ML-r2SCAN+rVV10 gives W0.78Mg0.22O2.56 glass (remark: a learned potential made the glass) a Young's modulus of 42.6 GPa.
ML-r2SCAN+rVV10 predicts that Ge23In12Sb13Se52 glass (remark: a learned potential made the glass) has a Young's modulus of 28.2 GPa.
ML-r2SCAN+rVV10 predicts that Ge33Si19Te48 glass (remark: a learned potential made the glass) has a Young's modulus of 30.1 GPa.
ML-r2SCAN+rVV10 gives amorphous Mg72Te22Ba6 oxide (remark: a learned potential made the glass) a Young's modulus of 89 GPa.
ML-r2SCAN+rVV10 gives Al0.62Zr0.38O1.69 glass (remark: a learned potential made the glass) a Young's modulus of 148 GPa.
ML-r2SCAN+rVV10 predicts that In0.5Sn0.26Al0.14Ga0.1O1.63 glass (remark: a learned potential made the glass) has a Young's modulus of 118 GPa.
ML-r2SCAN meta-GGA predicts that Ni68W20Zr12 glass (remark: a learned potential made the glass; the modulus is about 15% above a fully relaxed glass's) has a Young's modulus of 143 GPa.
ML-r2SCAN+rVV10 predicts that amorphous Si43Ge26Se31 (remark: a learned potential made the glass) has a Young's modulus of 60 GPa.
ML-r2SCAN+rVV10 predicts that Bi32Sb10Sn15Te43 glass (remark: a learned potential made the glass) has a Young's modulus of 25.5 GPa.
ML-r2SCAN+rVV10 predicts that amorphous B68C32 oxide (remark: a learned potential made the glass) has a Young's modulus of 29.7 GPa.
ML-r2SCAN+rVV10 predicts that SiMgBOxNy glass (Si:Mg:B = 80:15:5, O:N = 63:37) (remark: a learned potential made the glass) has a Young's modulus of 128 GPa.
ML-r2SCAN meta-GGA predicts that Fe78La12Y10 glass (remark: a learned potential made the glass; the modulus is about 15% above a fully relaxed glass's) has a Young's modulus of 76 GPa.
ML-r2SCAN meta-GGA predicts that amorphous W66Al34 (remark: a learned potential made the glass; the modulus is about 15% above a fully relaxed glass's) has a Young's modulus of 202 GPa.
ML-r2SCAN+rVV10 predicts that amorphous Mg45Al43N12 oxide (remark: a learned potential made the glass) has a Young's modulus of 133 GPa.
ML-r2SCAN meta-GGA gives La33Zr67 glass (remark: a learned potential made the glass; the modulus is about 15% above a fully relaxed glass's) a Young's modulus of 42.0 GPa.
ML-r2SCAN+rVV10 gives Hf0.62Al0.22Zr0.16O1.89 glass (remark: a learned potential made the glass) a Young's modulus of 151 GPa.
ML-r2SCAN+rVV10 predicts that amorphous As45Ge25Te18S12 (remark: a learned potential made the glass) has a Young's modulus of 29.7 GPa.
ML-r2SCAN+rVV10 predicts that amorphous Hf83Ge17 oxide (remark: a learned potential made the glass) has a Young's modulus of 136 GPa.
ML-r2SCAN+rVV10 gives Nb0.87Ti0.07Si0.06O2.435 glass (remark: a learned potential made the glass) a Young's modulus of 66 GPa.
ML-r2SCAN+rVV10 gives S22Sn18Te60 glass (remark: a learned potential made the glass) a Young's modulus of 21.5 GPa.
ML-r2SCAN+rVV10 gives Ta0.7Sr0.19Hf0.11O2.16 glass (remark: a learned potential made the glass) a Young's modulus of 87 GPa.
ML-r2SCAN meta-GGA gives P43W57 glass (remark: a learned potential made the glass; the modulus is about 15% above a fully relaxed glass's) a Young's modulus of 204 GPa.
ML-r2SCAN+rVV10 gives SiNbOxNy glass (Si:Nb = 74:26, O:N = 63:37) (remark: a learned potential made the glass) a Young's modulus of 118 GPa.
ML-r2SCAN+rVV10 gives amorphous Si30Se50Te20 (remark: a learned potential made the glass) a Young's modulus of 12.8 GPa.
ML-r2SCAN meta-GGA predicts that La67Nb15P7Si11 glass (remark: a learned potential made the glass; the modulus is about 15% above a fully relaxed glass's) has a Young's modulus of 38.3 GPa.
ML-r2SCAN+rVV10 predicts that Ti0.92Te0.08O2 glass (remark: a learned potential made the glass) has a Young's modulus of 112 GPa.
ML-r2SCAN+rVV10 gives Ta0.56Zn0.28Hf0.16O2 glass (remark: a learned potential made the glass) a Young's modulus of 102 GPa.
ML-r2SCAN+rVV10 predicts that W0.89Sr0.08Al0.03O2.795 glass (remark: a learned potential made the glass) has a Young's modulus of 36.9 GPa.
ML-r2SCAN+rVV10 predicts that amorphous Zr29Te57Ga14 (remark: a learned potential made the glass) has a Young's modulus of 37.3 GPa.
ML-r2SCAN+rVV10 predicts that amorphous Si53Fe37Mg10 oxynitride with 19% N (remark: a learned potential made the glass) has a Young's modulus of 99 GPa.
ML-r2SCAN+rVV10 gives Al0.88Ti0.12O1.56 glass (remark: a learned potential made the glass) a Young's modulus of 160 GPa.
ML-r2SCAN+rVV10 predicts that Si–H glass (81 at.% Si and 19 at.% H, mass density 1.895 g cm⁻³) (remark: a learned potential made the glass) has a Young's modulus of 71 GPa.